Approximate values from a learned model for real and hypothetical materials (not simulated directly)

Calculations on interstitial H in Sr2BiV3O11 (P-1) (in the growth that favours it most) with ML-r²SCAN with HSE06 band edges (remark: further charges may be stable) yield an energy of defect formation with the Fermi level at the gap centre of 0.17 eV.
With ML-r²SCAN+rVV10 with HSE06 band edges, we obtain for substitutional vanadium on the scandium site in Sb1 Sc1 Se3 (P1) (at the defect's most favorable μ limit) (remark: further charges may be stable) an energy of defect formation with the Fermi level at the gap centre of 0.15 eV.